Output of a DFT surrogate for known or invented materials (not first-principles results).

Crystal; Symmetry; Case; Theory; Remark; Result
cubic Mg6O8Sn; #225; (110) facet; ML-RPBE; -; adsorption energy of atomic hydrogen at the GGA-RPBE level -0.74 eV
Cd2CuInS5; P21; -; ML-HSE06; -; estimated band gap Eg 0.67 eV
tetragonal AsAu7Ca2; #115; -; ML-r2SCAN; -; plasma frequency ωp 4.03 eV
ZnS1−xTex (x = 0.75)/AlAs1−xSbx (x = 0.9375) heterostructure on CdS0.5625Se0.4375(001); -; -; ML-HSE06 + spin-orbit coupling; this method failed a lab check; conduction band lineup (AlAs0.0625Sb0.9375 measured from ZnS0.25Te0.75) 0.10 eV